README: all listed values are machine-learned estimates of what the stated method would give and should not be cited as calculations or measurements. Some random noise has been added.

Evaluating the neutral complex binding energy for an extra Mn atom on the monolayer paired with the P-on-Se substitution at nearest-neighbour distance in monolayer MoSe2 with ML-HSE06 gives about 1.3 eV.
Going by ML-HSE06, the defect-pair binding energy (all species neutral, positive for attraction) for the nearest-neighbour configuration of a single O interstitial and one H atom in place of a host N atom in cubic BN should be 6.67 eV.
The short answer is that the ML-r2SCAN energy of segregation (dopant at the optimal interface site minus dopant in the semiconductor) for an interface between amorphous Al0.6Nd0.4O1.5 and Si(001) containing the Zn_i defect (remark: an idealized interface; a learned potential made the glass) is about -0.14 eV.
The short answer is that the ML-HSE06 total binding energy (fully separated minus clustered, neutral charge states throughout) for a complex of one vacancy and one Al and two N on adjoining lattice sites in Si (Fd-3m) is 5.57 eV.
With the ML-r2SCAN+rVV10 functional, the interfacial work of separation for an overlayer of Ru(0001) on Si-ended La2SiO5(010) (X1 oxyorthosilicate structure) with S impurities at 8.1e14 cm⁻² at the buried interface (remark: this method failed a lab check: a work of adhesion's change between two substrates) works out to about 0.4 J/m2.
According to ML-HSE06, the neutral binding energy (referenced to the two isolated neutral defects, positive if pairing is favoured) for substitutional Ni on the Si site in the first coordination shell of interstitial C in Si equals 2.5 eV.
For reference, the ML-r2SCAN segregation energy (negative when the best interface site is more stable than a site inside the semiconductor) for a single Mg atom replacing Si at the interface between WSi2 and SiGe(001) (remark: an idealized interface) is about -1.4 eV.
The short answer is that the ML-r2SCAN+rVV10 interfacial work of separation (both surfaces relaxed, impurity retained by the one that binds it more strongly) for Rh(111) bonded to LaAlO3(10-14) (rhombohedral perovskite structure) with 4.1e14 C atoms per square centimetre in between (remark: this method failed a lab check: a work of adhesion's change between two substrates) is about 1.54 J/m².
In the case of interstitial B at the SiGe(110) face beneath a layer of Pt (fcc) (remark: an idealized interface), the segregation energy from ML-r2SCAN is about -2.36 eV.
For the RuAl(110)/W-ended WC(0001) (tungsten carbide structure) interface after the addition of Cl at an areal density of 13.0 nm^-2 (remark: this method has passed no lab check, and failed one on pairs that react), the relaxed work of separation expected from ML-r2SCAN+rVV10 is about 1.6 J/m2.
Modelling a defect pair in SiO2 with Bi occupying one Si site next to one vanadium atom in an interstitial position with ML-HSE06, one finds that the pair binding strength (energy by which the neutral pair lies below its separate neutral constituents) is 4.4 eV.
According to ML-HSE06, the pair binding energy for ZnTe (F-43m) with an interstitial Sc atom sitting right next to an interstitial Pt atom (remark: all defects neutral) equals about 1.19 eV.
Result for a pair of adjacent defects in Ge (Fd-3m) comprising the Ba-on-Ge substitution and Al at an interstitial site, ML-HSE06 level, neutral-state binding energy: 3.05 eV.
For a single Au atom replacing Sn as a nearest neighbour of Ni on the Sn sublattice in rutile SnO2, we find the ML-HSE06 neutral-state binding energy to be 0.6 eV.
If you need the defect-defect binding energy for an extra Pd atom between lattice sites and Sc at an interstitial site side by side in SnO2 (remark: all defects neutral), ML-HSE06 gives about 1.2 eV.
According to ML-r2SCAN, the solute segregation energy (energy with the dopant at its preferred interface site less that with it in the semiconductor) for Ge substituting for Si located at the Si(001)/Co boundary (remark: an idealized interface) equals 0.05 eV.
ML-r2SCAN relaxed separation work (lower of the values for leaving the impurity on the film or on the substrate) for Ru(0001) on β-silicon nitride-type Si3N4(10-10) with 3.4 O atoms per square nanometre where the two meet (remark: not checked against measurements): 1.1 J/m².
With exchange and correlation described by ML-r2SCAN+rVV10, the separation energy per unit area (after relaxation, impurity kept on the side that minimizes the energy) for Bi(0001) bonded to ruthenium diboride-type OsB2(110) with P at an areal density of 6.0 nm^-2 in between (remark: this method has passed no lab check, and failed one on pairs that react) is about 0.5 J/m2.
